# Estimates from a network trained on simulations for known or invented materials (not calculations)

ML-r2SCAN+U shifted to the HSE06 gap gives Li₂KMnF₆ (I4/m, No. 87) a photon energy at which the direct absorption coefficient reaches 1 μm⁻¹ of 4.8 eV.
ML-r2SCAN shifted to the HSE06 gap gives Na₂CdGe₂S₆ (Cc, No. 9) a photon energy at which the direct absorption coefficient reaches 1 μm⁻¹ of 3.6 eV.
ML-r2SCAN shifted to the HSE06 gap gives Y₈Sb₃AsH₁₂ (C2/m, No. 12) a photon energy at which the direct absorption coefficient reaches 1 μm⁻¹ of 1.0 eV.
ML-r2SCAN+rVV10 shifted to the HSE06 gap predicts that Y₂Sc₂Te₃S₃ (P-6, No. 174) has a photon energy at which the direct absorption coefficient reaches 1 μm⁻¹ of 1.8 eV.
ML-r2SCAN shifted to the HSE06 gap gives Bi₃TlO₆ (P2₁/c, No. 14) a photon energy at which the direct absorption coefficient reaches 1 μm⁻¹ of 3.0 eV.
ML-r2SCAN+U shifted to the HSE06 gap gives MnInCr₂O₆ (P1, No. 1) a photon energy at which the direct absorption coefficient reaches 1 μm⁻¹ of 2.7 eV.
ML-r2SCAN+rVV10 shifted to the HSE06 gap gives Rb₄Li₁₂Tl₅Sb₂Br₂₇ (P4/mmm, No. 123) a photon energy at which the direct absorption coefficient reaches 1 μm⁻¹ of 2.6 eV.
ML-r2SCAN shifted to the HSE06 gap gives BiAsO₃ (P2₁/c, No. 14) a photon energy at which the direct absorption coefficient reaches 1 μm⁻¹ of 4.0 eV.